Surrogate-model predictions

[ML-estimated HSE06] rutile GeO2 (P42/mnm), single As atom replacing Ge in the first coordination shell of Na on the Ge sublattice (remark: shallow levels aren't counted): depth of the -1/-2 level below the CBM = 2.29 eV
[estimated HSE06] bixbyite In2O3, complex of one Cl atom in place of a host O atom and the C interstitial at nearest-neighbour separation: pair binding energy at total charge +5 = -1.52 eV
[ML-estimated HSE06] CdTe (F-43m), mobile interstitial C, q = 0, zinc-blende: migration barrier = 0.88 eV
[ML-predicted HSE06] molybdenite (MoS2) (P63/mmc), Sb on Mo's site next to Zr on Mo's site: E_B (neutral) = -0.09 eV
[ML-estimated HSE06] Cu2O, Ti on interstitial sites, q = +2, cuprite: migration barrier = 0.9 eV
[ML-predicted HSE06] θ-Al2O3, Ge_Al-Mn_i complex (remark: shallow levels aren't counted): +2/+1 ionization level above the VBM = 3.57 eV
[ML-predicted HSE06] rhombohedral LaAlO3 (R-3c), nearest-neighbor pair of phosphorus on the lanthanum site and a Be_Al substitution (remark: shallow levels aren't counted): +3/+2 thermodynamic level below the CBM = 4.72 eV
[ML-estimated HSE06] m-HfO2, substitutional Lu on the Hf sublattice next to an O_i interstitial: binding energy (positive if they attract) (Fermi level at the host's own trapped hole's level) = 0.55 eV
[ML-HSE06] 4H-SiC, interstitial Fe atom immediately neighbouring an empty Si lattice site: binding energy (attraction positive) for v_Si(0) + Fe_i(+1) → v_Si–Fe_i(+1) = 3.16 eV
[surrogate HSE06] wurtzite GaN, nearest-neighbour configuration of the F interstitial and a single C interstitial: fixed-charge binding energy for C_i(+1) + F_i(-1) → C_i–F_i(0) = 1.53 eV
[ML-predicted HSE06] AlN (P63mc), vacancy-mediated Mo_Al (V_Al partner) in the 0 charge state, wurtzite: migration barrier = 3.22 eV
[ML-HSE06] diamond cubic Si (Fd-3m), 1NN complex of substitutional Bi on the Si site with the Fe interstitial (remark: shallow levels aren't counted): transition level above valence band (+1/0) = 1.05 eV
[ML-estimated HSE06] romarchite (SnO), Y_Sn-Cl_i complex: defect-pair binding energy for Y_Sn(+1) + Cl_i(+1) → Y_Sn–Cl_i(+2) = 0.14 eV
[ML-predicted HSE06] cubic BAs, Hf on B's site next to interstitial K: pair binding energy at total charge 0 = 0.11 eV
[ML-estimated HSE06] fluorite CeO2, nearest-neighbour pair of a vacant Ce site and a vacancy on the O sublattice: binding energy of the complex formed via v_Ce(0) + v_O(+2) → v_Ce–v_O(+2) = 0.8 eV
[estimated HSE06] hafnon, HfSiO4, K interstitial beside Si in place of one Hf atom: binding energy, neutral complex from neutral partners = 3.23 eV